Machine-learning estimates, not calculations

At the surrogate r2SCAN level, Ge(i) [0] in cubic BN shows a hopping barrier for long-range diffusion of 2.1 eV.

At the ML-predicted HSE06 level, migration of interstitial Se in TiO2 (I41/amd) (anatase, charge 0) shows a long-range migration barrier of 1 eV.

At the surrogate r2SCAN level, the Br interstitial with charge +1 in BAs (F-43m) (zinc-blende) shows a migration barrier of 1.72 eV.

According to estimated r2SCAN, Cu_i, q = +2 in ZnTe (zinc-blende) has a migration enthalpy of 0.34 eV.

At the ML-predicted HSE06 level, migration of interstitial zirconium in CdTe (F-43m) (zinc-blende, charge +4) shows an energy barrier for diffusion (excluding formation) of 1.55 eV.

According to ML-predicted DFT-HSE06, vanadium migration by the interstitial mechanism in SiGe (F-43m) (ordered zinc-blende, charge 0) has a migration barrier of 1.41 eV.

At the ML-predicted r2SCAN level, mobile interstitial Ba in the +2 charge state in CaF2 (Fm-3m) (fluorite-type) shows a diffusion barrier of 1.86 eV.

At the estimated r2SCAN level, Mn in interstitial configuration, q = +2 in Si (diamond-cubic) shows a migration enthalpy of 0.76 eV.

According to surrogate r2SCAN, diffusing Ru interstitials, q = +4 in ZnSe (F-43m) (zinc-blende) has a migration barrier of 1.44 eV.

At the surrogate r2SCAN level, C migration by the interstitial mechanism in Si3N4 (P63/m) (β-phase, charge -2) shows a kinetic barrier to long-range diffusion of 1.02 eV.

At the ML-estimated r2SCAN level, the Ni interstitial with charge +3 in LaAlO3 (rhombohedral) shows a migration barrier of 2.53 eV.

According to ML-predicted r2SCAN, Te atom at an interstitial site, q = -2 in YF3 (Pnma) (orthorhombic) has a diffusion barrier of 1.08 eV.